Formula & Space group & Theory & Plasma frequency ωp [eV] \\
\hline
GdCu4In & Fm-3m & ML-r2SCAN & 2.58 \\
AmS (americium sulfide) & Fm-3m & ML-r2SCAN & 2.46 \\
Zr4Os3Zn2 & P-3m1 & ML-r2SCAN & 3.12 \\
MnInSnS4 & Imma & ML-r2SCAN & 2.14 \\
MnSr4Ga & C2/m & ML-r2SCAN & 1.84 \\
Hf-In-Au compound HfIn2Au16 & P-3m1 & ML-r2SCAN & 5.00 \\
Ca-Pt-In compound Ca4Pt5In & P4/mmm & ML-r2SCAN & 4.79 \\
CrV2Se4S2 & P3m1 & ML-r2SCAN+rVV10 & 1.09 \\